According to ML-r2SCAN, a (011)-oriented intermetallic CaZnIn4 surface (Cmcm, #63) has a work function φ of 3.85 eV.

At the ML-r2SCAN+U level, a neutral O vacancy (V_O) in NiO2 (nickel oxide) (Pbcn, #60) (O-rich chemical potentials) shows a defect formation energy of 1.44 eV.

At the ML-r2SCAN+rVV10 with HSE06 band edges level, CoSi(100) (P2_13) on top of BaZnO2(0001) (P3_121) (remark: this method failed a lab check) shows a Schottky barrier height for electrons of 1.25 eV.

At the ML-r2SCAN with HSE06 band edges level, the InAs(110)–VPt3 interface (remark: this method failed a lab check) shows a Schottky barrier height for electrons of -0.42 eV.

According to ML-r2SCAN+U, Sr3PdTa2O9 (strontium palladium tantalum oxide) (P-3m1, #164) (evaluated at temperature T = 300 K) has an isotopically pure lattice thermal conductivity of 2.66 W/(m K).

According to ML-r2SCAN, the (01-12) surface of InGaO3 (R-3) (from the bulk band edges) has an ionisation energy of 6.72 eV.

According to ML-r2SCAN, the crystalline AuC/a-ZrO2 interface (remark: a learned potential made the glass) has a rigid work of separation of 1.42 J/m^2.

At the ML-r2SCAN+rVV10 with HSE06 band edges level, NiB(111) (Cmcm) on top of SrTe(100) (Fm-3m) (remark: this method failed a lab check) shows a Schottky barrier height for electrons of 1.06 eV.

According to ML-r2SCAN, the a-SiO2/a-HfO2 heterostructure with a ternary oxide interlayer of 75 cation% Bi and 25 cation% Ca (remark: a learned potential made the glass; this method failed a lab check; the HfO2 is largely crystalline) has a V_t shift of -0.807 V.

According to an ML model of a dielectric-dependent hybrid with spin–orbit coupling, Ca0.5Pb0.5Zr0.5Hf0.5O3/NaSbO3 on SrTiO3(001) (remark: this method failed a lab check) has a barrier height for holes going from the first layer to the second layer of 1.89 eV.

At the ML-r2SCAN with HSE06 band edges level, a substitutional Ba impurity at the K site (Ba_K) in K4ThO4 (potassium thorium oxide) (P-1, #2) (Δμ at the growth limit of lowest defect ΔH_f) (remark: further charges may be stable) shows an E_form (E_F at midgap) of -0.67 eV.

At the ML-r2SCAN level, intermetallic Sc4Al6ZnNi (R3m, #160) shows a B_0 of 99 GPa.

According to ML-PBEsol with spin–orbit coupling, intermetallic MnFeAl3 (Cmcm, #63) has a ρ(300 K) of 60 uOhm cm.

At the ML-r2SCAN level, Mg8W4O9 (magnesium tungsten oxide) (I4_1/amd, #141) (evaluated at temperature T = 300 K) shows an isotopically pure lattice thermal conductivity of 14.0 W/(m K).

According to ML-r2SCAN+rVV10, amorphous La72Mg20Zr8 oxide (remark: a learned potential made the glass) has a ΔE_f of -3.52 eV/atom.

According to ML-r2SCAN, quasi-harmonic to first order, SrMoO4 (strontium molybdenum oxide) (I4_1/a, #88) has an average linear CTE at 300 K (r2SCAN) of 12.0 10⁻⁶/K.

At the ML-r2SCAN level, a dilute Si solute in Mn (I-43m) shows a ΔH_sol (elemental solute reference) of -0.95 eV.

At the ML-r2SCAN level, Ba8Li3Ca24CuAs8 (P-3m1, #164) shows an intraband plasma frequency of 1.31 eV.

At the ML-HSE06 level, a substitutional As impurity at the S site (As_S) in ZrS3 (zirconium sulfide) (P2_1/m, #11) (remark: further charges may be stable) shows an acceptor level (0/-1) above E_v of 1.34 eV.

At the ML-HSE06 with spin–orbit coupling level, a Ga0.75Al0.25Sb/GaSb heterostructure, pseudomorphic on InAs(110) (remark: this method failed a lab check) shows a barrier height for electrons going from the first layer to the second layer of -0.17 eV.

According to ML-r2SCAN, a (01-15)-oriented intermetallic W6Mn7 surface (R-3m, #166) has a specific surface energy of 2.84 J/m^2.

According to ML-r2SCAN+rVV10 with HSE06 band edges, the HfN(100)/single-layer InSe junction (remark: this method failed a lab check) has a Schottky barrier height for electrons of 0.43 eV.

At the ML-r2SCAN level, K2RbPuMoF10 (P-1, #2) shows a formation energy per atom of -3.33 eV/atom.

At the ML-r2SCAN level, the GaNb/a-HfO2 interface, interfacial oxygen 7 nm⁻² (remark: a learned potential made the glass) shows a rigid work of separation of 2.87 J/m^2.